Machine-learning estimates, not calculations

ML-estimated r²SCAN+rVV10 predicts that La (111) bonded to In$_2$O$_3$ (0001) (corundum structure) (remark: this method failed a lab check: a work of adhesion's change between two substrates) has a work of interfacial separation per unit area of 3.14 J/m^2.
ML-estimated r²SCAN+rVV10 gives Os(0001) on LiTaO3(11−20) (lithium niobate structure) (remark: this method failed a lab check: a work of adhesion's change between two substrates) a work of interfacial separation per unit area of 1.6 J/m^2.